Machine-learning estimates, not calculations

tetragonal PbTiO3 (100) deposited on tetragonal Bi2OS2 (001)
functional: surrogate r²SCAN+rVV10
ideal work of separation (W_sep): 1.21 J/m²

body-centered tetragonal In (110) deposited on hexagonal Cr2AlC (0001)
functional: surrogate r²SCAN+rVV10
ideal work of separation (W_sep): 3.06 J/m²

LaScO3 (100) covered by Pb (001)
functional: surrogate r²SCAN+rVV10
remark: this method failed a lab check: a work of adhesion's change between two substrates
separation work: 0.57 J/m²

P212121 As2O5(100) on Pnnm CaCl2(110)
functional: surrogate r²SCAN+rVV10
ideal work of separation (W_sep): 0.88 J/m²

RuB2 (110) covered by Nb (110)
functional: surrogate r²SCAN+rVV10
remark: this method has passed no lab check, and failed one on pairs that react
separation work: 4.98 J/m²

cubic Mo3Ga (111) deposited on hexagonal InN (0001)B
functional: surrogate r²SCAN+rVV10
remark: this method failed a lab check: work of separation
ideal work of separation (W_sep): 4.24 J/m²

C15 HfMo2 (100) deposited on rock-salt HoS (100)
functional: surrogate r²SCAN+rVV10
ideal work of separation (W_sep): 2.53 J/m²

B2 VTc (100) deposited on cubic TbHg (110)
functional: surrogate r²SCAN+rVV10
ideal work of separation (W_sep): 3.32 J/m²